Estimates, from a fitted model

For each compound: ML-estimated dielectric constant; ML-estimated Debye temperature [K]; ML-estimated formation enthalpy [eV/atom]
SmTiNbO6 33.5 475 -3.35
BaCa2WO6 21.3 390 -3.02
CCsN3Se6 9.6 145 0.14
BaPF7 6.2 294 -3.38
CaTiO2 12.9 646 -2.98
LiPdN 15.5 377 -0.22
MgZn2WO6 18.2 454 -2.25
FeNiS2 [I-42d] 17.0 325 -0.52
NdScSe3 21.5 258 -2.05
Lu2CuO4 16.1 356 -2.97
EuSc3B3.97Al0.03S12 12.4 330 -1.37
K2NiPtO4 7.7 280 -1.30
SiMo2H4O10 6.9 368 -1.82
MgTiV9In3O30 10.9 388 -2.36
Ba2Mg0.98Zn0.02WO6 18.3 422 -3.02
MgCl 8.6 336 -1.62